{"formula": "Ce8Hg7PbSi16As32", "sg": "I-4", "xc": "ML-r2SCANh", "estimated band gap with spin-orbit coupling [eV]": 0.82}